Approximate values from a learned model for known or invented materials (not first-principles results).

La$_2$V$_2$O$_7$ (#15) by ML-r²SCAN+U -> V/N 15.1 Å^3/atom